formula	space group	theory	imaginary part of the dielectric constant at a wavelength of 633 nm
YPtAl4Ge2	R-3m	ML-r2SCAN	21
Y2TiZnSi	P63mc	ML-r2SCAN	16
La2Pt3Ti5	Ibam	ML-r2SCAN	19
Sr2Pt4Al3Si	P-4m2	ML-r2SCAN	14
ZrCoCuSr	F-43m	ML-r2SCAN	15
La3Sc7Rh4	R3m	ML-r2SCAN	18
Ag9SnGePd9Rh4	Cm	ML-r2SCAN	19
LiPd2Al4	R3m	ML-r2SCAN	6
LaAu2Si2	P4/nmm	ML-r2SCAN	20
Zr3NiIr2Zn3	P-62m	ML-r2SCAN	22
LuThCoSi10Ru3	Pm	ML-r2SCAN	18
Sr2Ir3PtSc4	Cc	ML-r2SCAN	16
LaTi2Mn14Cu2Ni	R-3m	ML-r2SCAN	23
Sr2Zr2AuC3	P3m1	ML-r2SCAN	11
UYIr2Al	I-4m2	ML-r2SCAN	19
Ni4Sn4Pt9Au	Cm	ML-r2SCAN	24
V5In5Cu12Ag18	P4/mmm	ML-r2SCAN	19
LaAu4Ga2Al	R-3m	ML-r2SCAN	22
Y2Ni8Bi	Immm	ML-r2SCAN	20
BaPdIn	P-6m2	ML-r2SCAN+rVV10	10
Ba3Pt3Ga8	C2/m	ML-r2SCAN	22
Ca2Rh2Zn	C2/c	ML-r2SCAN	17
Mg15In20Ga2Ag8Ru3	P2	ML-r2SCAN	24
MgCa2YN	P1	ML-r2SCAN+rVV10	7
Co2Pt	Immm	ML-r2SCAN	27
WMo2Ni3Pd3	Pmmm	ML-r2SCAN	38
TiNbOGa	Pmmm	ML-r2SCAN	21
Mg3BeNb2Ag2W	P63/mmc	ML-r2SCAN	24
SmRuGe	P4/nmm	ML-r2SCAN	17
Zr3IrPd2Sn3	P-62m	ML-r2SCAN	21
Nb4Li3C6	P63/mmc	ML-r2SCAN	14
La4CuGe8	Pmm2	ML-r2SCAN	17